Approximate values from a learned model for materials that may not exist

melt-quenched amorphous Zn21.5Ti19O59.5 | ML-r2SCAN (remark: a learned potential made the glass) | static k value: 22
amorphous Ni71Ta24Sr5 oxide | ML-r2SCAN (remark: a learned potential made the glass) | static k value: 15
melt-quenched amorphous Zr23.2Hf6.5Y4.4O65.9 | ML-r2SCAN (remark: a learned potential made the glass) | static k value: 23
amorphous La62Mg27S11 oxide | ML-r2SCAN (remark: a learned potential made the glass) | static k value: 21
amorphous As35P16S24In25 | ML-r2SCAN (remark: a learned potential made the glass) | static k value: 18
amorphous B55Hf24Si21 oxynitride with 48% N | ML-r2SCAN (remark: a learned potential made the glass) | static k value: 9
melt-quenched amorphous Si28.9La9.6B5.3O8.4N47.8 | ML-r2SCAN (remark: a learned potential made the glass) | static k value: 13
melt-quenched amorphous (Te0.66Ge0.34)O2 | ML-r2SCAN (remark: a learned potential made the glass) | static k value: 16
melt-quenched amorphous Y27.3Si7.2Ti3.4O62.1 | ML-r2SCAN (remark: a learned potential made the glass) | static k value: 16
melt-quenched amorphous tungsten-tellurium-selenium (32 at.% W, 51 at.% Te and 17 at.% Se) | ML-r2SCAN (remark: a learned potential made the glass) | static k value: 17
melt-quenched amorphous Zr-doped Nb2O5 (14 cation % Zr) | ML-r2SCAN (remark: a learned potential made the glass) | static k value: 24
melt-quenched amorphous Si29.3Ba11.4O38N21.4 | ML-r2SCAN (remark: a learned potential made the glass) | static k value: 9
melt-quenched amorphous Si28.2Ba11O47.4N13.4 | ML-r2SCAN (remark: a learned potential made the glass) | static k value: 9
amorphous S90Fe10 oxide | ML-r2SCAN (remark: a learned potential made the glass) | static k value: 6.8
melt-quenched amorphous Ba29.7Al7.2Zr4.5La3.6O55 | ML-r2SCAN (remark: a learned potential made the glass) | static k value: 17
melt-quenched amorphous Si34.5Al1.5Ba1.2B1.2O36.4N25.3 | ML-r2SCAN (remark: a learned potential made the glass) | static k value: 6.1